Rough figures, taken from calculations and perturbed at random

crystal & case & functional & E_bind for neutral defects (positive means attraction) [eV] \\
\hline
baddeleyite-type HfO2 & Si–Nb defect pair (Si(Hf)–Nb(Hf)) & approximate hybrid DFT (HSE06) & -0.2 \\